These calculated values have been blurred a little, so none is exact

## α-quartz silicon dioxide, Mg–Al complex (Mg$_\text{Si}$–Al$_\text{Si}$)
approximate HSE06 hybrid DFT results
remark: the host may rearrange around Al_Si–Mg_Si(+1); the host may rearrange around Mg_Si(+1); a lower state of Mg_Si(+1) may be missing
binding energy E$_{b}$ (positive = bound) for Al$_\text{Si}^{0}$ + Mg$_\text{Si}^{+}$ -> (Al$_\text{Si}$-Mg$_\text{Si}$)$^{+}$: 1.9 eV

## zincblende gallium(III) arsenide, Ga–As complex (Ga$_\text{As}$–As$_\text{Ga}$)
approximate HSE06 hybrid DFT results
binding energy E$_{b}$ (positive = bound) for neutral defects: 2.67 eV